Estimated by a model fitted to DFT

We ran estimated r²SCAN+rVV10 on cubic V3Sb(111) on top of hexagonal Lu(0001) and found that its work of separation is 3.53 J/m².
When TiAl(101) on KTaO3(110) (cubic perovskite structure) is calculated with estimated r²SCAN+rVV10 (remark: this method failed a lab check: a work of adhesion's change between two substrates), the work of separation is 1.62 J/m².